{"formula": "CrTl2Rb3O6", "sg": "No. 166", "xc": "ML-r²SCAN", "distance to the next conduction band [eV]": 1.64}
{"formula": "Lu2CBr2", "sg": "No. 164", "xc": "ML-r2SCAN+rVV10", "distance to the next conduction band [eV]": 3.52}
{"formula": "CuRhK2H6", "sg": "No. 216", "xc": "ML-r²SCAN", "distance to the next conduction band [eV]": 2.21}
{"formula": "Sn3TiHfS5O5", "sg": "No. 1", "xc": "ML-r²SCAN", "distance to the next conduction band [eV]": 0.23}
{"formula": "Zn3Lu3SbSi2O14", "sg": "No. 150", "xc": "ML-r²SCAN", "distance to the next conduction band [eV]": 1.86}
{"formula": "YAgCs2Cl6", "sg": "No. 225", "xc": "ML-r2SCAN+rVV10", "distance to the next conduction band [eV]": 0.10}
{"formula": "RhCa2NaO4", "sg": "No. 65", "xc": "ML-r²SCAN", "distance to the next conduction band [eV]": 0.68}
{"formula": "AlCdBr3", "sg": "No. 62", "xc": "ML-r2SCAN+rVV10", "distance to the next conduction band [eV]": 0.12}
{"formula": "UMg2Tl2O6", "sg": "No. 12", "xc": "ML-r2SCAN+rVV10", "distance to the next conduction band [eV]": 0.33}
{"formula": "lithium decahydrodecaborate", "sg": "No. 181", "xc": "ML-r²SCAN", "distance to the next conduction band [eV]": 0.01}
{"formula": "C10H26O6P2Sn", "sg": "No. 2", "xc": "ML-r2SCAN+rVV10", "distance to the next conduction band [eV]": 0.14}
{"formula": "La6Sb12I22Br3Cl11", "sg": "P-3", "xc": "ML-r2SCAN+rVV10", "distance to the next conduction band [eV]": 0.15}
{"formula": "RbMgBiF6", "sg": "Imma", "xc": "ML-r²SCAN", "distance to the next conduction band [eV]": 0.42}
{"formula": "Zn3La2CaF14", "sg": "No. 218", "xc": "ML-r²SCAN", "distance to the next conduction band [eV]": 0.24}
{"formula": "V3Mg4LiO12", "sg": "No. 122", "xc": "ML-r²SCAN", "distance to the next conduction band [eV]": 0.01}
{"formula": "MnBi3S6", "sg": "No. 11", "xc": "ML-r2SCAN+rVV10", "distance to the next conduction band [eV]": 0.32}